{"formula": "Ca2AuGe7", "sg": "P4mm", "xc": "ML-r2SCAN meta-GGA", "remark": "probably metallic, and in good metals electrons carry most of the heat", "glass limit of κ_lat [W/m·K]": 0.53}
{"formula": "BaAs2Te2Se6", "sg": "P-1", "case": "substitutional N impurity at the Se site (N_Se), under the most favorable growth conditions for the defect", "xc": "ML-r2SCAN+rVV10 with HSE06 band edges", "remark": "further charges may be stable", "E_f(q = -1, E_F = E_VBM) [eV]": 3.4}
{"formula": "Sr2VO4", "sg": "I4/mmm", "xc": "ML-r2SCAN meta-GGA", "ρ [g/cm³]": 5.2}
{"formula": "K2PbF6", "sg": "Fm-3m", "xc": "ML-r2SCAN meta-GGA", "ρ [g/cm³]": 4.1}
{"formula": "MgGeTiO5", "sg": "C2/c", "xc": "ML-r2SCAN+SOC", "conduction-band spin-splitting coefficient α [eV Å]": 0.000}
{"formula": "Pd2Be", "sg": "P63/mmc", "xc": "ML-r2SCAN meta-GGA", "vibrational free energy at 600 K [meV atom⁻¹]": -122}
{"formula": "Ti5Ni2Zn5", "sg": "C2/m", "xc": "ML-r2SCAN meta-GGA", "localized surface plasmon resonance quality factor −ε_1/ε_2 at 633 nm": 0.1}
{"formula": "BaSc2Te4", "sg": "I422", "xc": "ML-r2SCAN+SOC", "valence-band spin-splitting constant [eV Å]": 0.101}